the Ga2InHf(103) surface (I-4m2) was studied in ML-RPBE, where its adsorption energy of atomic hydrogen at the GGA-RPBE level equals -0.19 eV.
The (131) surface of Sc3TaGa4 (Cmmm) was studied in an ML model of the study of adsorption in HSE06+D4 (starting from r²SCAN+rVV10's structures), where its H* adsorption energy ΔE_ads (hybrid DFT, HSE06+D4) equals -1.18 eV.
Within an ML model of the study of adsorption in HSE06 (starting from r²SCAN's structures), the Fe4BaO7(101) surface (Pnma) is found to have a HSE06 adsorption energy of NH3 of -1.17 eV.
Within an ML model of the study of adsorption in HSE06 (starting from r²SCAN's structures), the Mg4Y2Ca3(01-12) surface (P-3m1) is found to have a HSE06 adsorption energy of CO of -2.41 eV.
Within ML-r²SCAN, the (20-21) surface of KTbNi12Pd8 (P-6m2) is found to have an adsorption energy E_ads of O at the r2SCAN level of -0.73 eV.
Within an ML model of the study of adsorption in HSE06+D4 (starting from r²SCAN's structures), the Pd10AgIn3Al2(0001) surface (P-3m1) is found to have a H* adsorption energy ΔE_ads (hybrid DFT, HSE06+D4) of -0.34 eV.
the Mg3Ta(112) surface (I4/mmm) was studied in an ML model of the study of adsorption in HSE06+D4 (starting from r²SCAN's structures), where its N* adsorption energy ΔE_ads (hybrid DFT, HSE06+D4) equals -2.28 eV.
the RhPtInTi2(201) surface (P4/mbm) was studied in an ML model of the study of adsorption in HSE06 (starting from r²SCAN's structures), where its DFT-HSE06 adsorption energy of atomic oxygen equals -2.06 eV.
the Rb3CsSe2(001) surface (Pmc21) was studied in an ML model of the study of adsorption in HSE06+D4 (starting from r²SCAN+rVV10's structures), where its O* adsorption energy ΔE_ads (hybrid DFT, HSE06+D4) equals 1.49 eV.
the In2PtLa(010) surface (Cmcm) was studied in an ML model of the study of adsorption in HSE06 (starting from r²SCAN's structures), where its DFT-HSE06 adsorption energy of atomic sulfur equals -2.17 eV.
Within an ML model of the study of adsorption in HSE06+D4 (starting from r²SCAN's structures), the Rh4MoGaZn8(10-11) surface (R-3m) is found to have a C* adsorption energy ΔE_ads (hybrid DFT, HSE06+D4) of 2.75 eV.
the RbC6(0001) surface (P63/mmc) was studied in ML-r²SCAN, where its adsorption energy E_ads of Cl at the r2SCAN level equals -1.60 eV.
the NaCsO(110) surface (I4/mmm) was studied in an ML model of the study of adsorption in HSE06 (starting from r²SCAN's structures), where its HSE06 adsorption energy of CO equals -1.23 eV.
Within ML-RPBE, the Ag3In6Sc4(001) surface (P42/mnm) is found to have an adsorption energy of atomic hydrogen at the GGA-RPBE level of -0.06 eV.
the Zr2Hf8N3(20-1) surface (C2/m) was studied in an ML model of the study of adsorption in HSE06+D4 (starting from r²SCAN's structures), where its N* adsorption energy ΔE_ads (hybrid DFT, HSE06+D4) equals -3.44 eV.
the CuCoZr6(001) surface (I4/mmm) was studied in ML-BEEF-vdW, on RPBE's structures, where its adsorption energy ΔE_ads of OH calculated with the BEEF-vdW functional equals -2.00 eV.
the AlBiAg2Se4(110) surface (I-4) was studied in an ML model of the study of adsorption in HSE06+D4 (starting from r²SCAN's structures), where its O* adsorption energy ΔE_ads (hybrid DFT, HSE06+D4) equals 1.02 eV.
the Au6Sn10Co4Zn5(10-1) surface (P21/m) was studied in ML-RPBE, where its adsorption energy of atomic carbon at the GGA-RPBE level equals 3.36 eV.
The (100) surface of Ca2AgGe (Fm-3m) was studied in ML-RPBE, where its adsorption energy of atomic sulfur at the GGA-RPBE level equals -2.44 eV.
the Mo6PuSe8(11-20) surface (R-3) was studied in ML-RPBE, where its adsorption energy of atomic oxygen at the GGA-RPBE level equals 0.21 eV.
the Co7W4Si(0001) surface (R-3m) was studied in an ML model of the study of adsorption in HSE06 (starting from r²SCAN's structures), where its HSE06 adsorption energy of CO equals -2.13 eV.
the PdRhBa2(111) surface (Pmma) was studied in ML-RPBE, where its adsorption energy of atomic oxygen at the GGA-RPBE level equals -0.98 eV.
the Co4SbTe2Mo(101) surface (P1) was studied in ML-RPBE, where its adsorption energy of atomic hydrogen at the GGA-RPBE level equals -0.31 eV.
Within ML-r²SCAN, the Sc5CSb3(10-10) surface (P63/mcm) is found to have a COOH adsorption energy (r2SCAN) of -2.34 eV.